Estimated by a model fitted to DFT

We ran ML-estimated r2SCAN+rVV10 on an YGe$_3$(010) (Cmcm)/NiSi$_2$(111) (Fm-3m) stack and found that its work of separation is 2.4 J/m².
We ran ML-estimated r2SCAN+rVV10 on Pnnm NiSb2(010) on I4/mcm CoSn2(100) and found that its work of separation is 1.22 J/m².
We ran ML-estimated r2SCAN+rVV10 on R-3m MoB2(10-14) on P63/mmc PtSn(10-10) and found that its work of separation is 1.81 J/m².
When F-43m SiC(110) on Cmcm CaPtO3(110) is calculated with ML-estimated r2SCAN+rVV10, the work of separation is 3.94 J/m².
We ran ML-estimated r2SCAN+rVV10 on a Ni$_3$Se$_2$(11-20) (R32)/InGaP$_2$(001) (P-4m2) [zincblende (100)] stack (remark: this method failed a lab check: work of separation) and found that its work of separation is 2.36 J/m².
When an Ag(100) (Fm-3m)/ThIr$_5$(11-21) (P6/mmm) stack is calculated with ML-estimated r2SCAN+rVV10, the work of separation is 2.75 J/m².
We ran ML-estimated r2SCAN+rVV10 on the Sr(001)/LiYF$_4$(101) interface (remark: this method failed a lab check: a work of adhesion's change between two substrates) and found that its work of separation is 0.49 J/m².
We ran ML-estimated r2SCAN+rVV10 on Fm-3m Al(100) on I-42d CuGaS2(110) (remark: this method failed a lab check: work of separation) and found that its work of separation is 0.91 J/m².
We ran ML-estimated r2SCAN+rVV10 on a Li$_3$As(10-10) (P6$_3$/mmc)/SnS(100) (Pnma) stack and found that its work of separation is 0.47 J/m².
We ran ML-estimated r2SCAN+rVV10 on a TmAu(100) (Pm-3m)/Co$_2$MnGe(100) (Fm-3m) stack and found that its work of separation is 3.8 J/m².
We ran ML-estimated r2SCAN+rVV10 on Im-3m Li(111) on Pm-3m TiRu(110) and found that its work of separation is 2.31 J/m².
We ran ML-estimated r2SCAN+rVV10 on Fm-3m Pd(111) on P6222 NbGe2(0001) and found that its work of separation is 4.08 J/m².